These calculated values have been blurred a little, so none is exact

Crystal & Symmetry & Case & Method & Remark & Result \\
\hline
4H-silicon carbide & - & H–Sc defect pair (H$_{i}$–Sc$_{Si}$) & approximate HSE06 & at or just beyond a band edge in HSE06 & charge-state transition level (+/0) referenced to the VBM 0.01 eV \\
α-Al2O3 & R-3c & N on O's site next to Si on Al's site & approximate HSE06 & - & E$_{bind}$ ((N$_{O}$-Si$_{Al}$)$^{+}$ formed from N$_{O}^{0}$ + Si$_{Al}^{+}$, isolated defects minus complex) 0.6 eV \\
cubic indium oxide & - & W–C defect pair (WIn–CO) & approximate HSE06 & a level of C_O–W_In may be missing & E$_{bind}$ ((C$_{O}$-W$_{In}$)$^{3+}$ formed from C$_{O}^{2+}$ + W$_{In}^{3+}$ + 2 e⁻, isolated defects minus complex) 1.07 eV \\
o-hafnium oxide & Pca2$_{1}$, No. 29 & Ta–N defect pair (TaHf–NO) & approximate HSE06 & - & charge-state transition level (2+/+) under the CBM 4.45 eV \\